ML estimates for real and hypothetical materials (not first-principles results):

With ML-r2SCAN+U, we obtain for Cd3CuMnO6 [R-3c] a longitudinal sound velocity v_L of 5.5 km s⁻¹.
With ML-r²SCAN, we obtain for YCrOTe2 [C2/m] a D(E_F) of 0.21 per eV per atom.